Throughout this document, values are a machine-learned model's estimates of what the named functional would produce, not calculations or measurements. Some random noise has been added.

With exchange and correlation described by surrogate HSE06, the neutral-state binding energy for Sb occupying one O site as a nearest neighbour of an interstitial Cr atom in fluorite CeO2 is 1.7 eV.
Estimated dopant segregation energy (positive if the dopant prefers the semiconductor interior to every interface site) for one Au atom in an interstitial position at the buried interface of ErAu (relaxed from COD 1510124)-covered SiGe(110) (remark: an idealized interface) (surrogate r2SCAN): -3.6 eV.
Applied to a layer of Zn(0001) on a substrate of TaB(111) (CrB structure) with F impurities at 4.9e14 cm⁻² sandwiched between them (remark: not checked against measurements), surrogate r2SCAN gives the impurity-modified work of separation as about 1.0 J/m².
Checked the surrogate r2SCAN solute segregation energy (energy with the dopant at its preferred interface site less that with it in the semiconductor) for Ru at an interstitial site at the interface of NbB on Si(111) (remark: an idealized interface) and got -2.36 eV.
